ML estimates for real and hypothetical materials (not calculations).

With ML-r²SCAN, we obtain for tetragonal GaCoRhZr (I-4m2) a Young modulus of 192 GPa.
Calculations on AlV3Ga3 (P4mm) with ML-r²SCAN yield an electronic density of states at the Fermi level N(E_F) of 0.375 per eV per atom.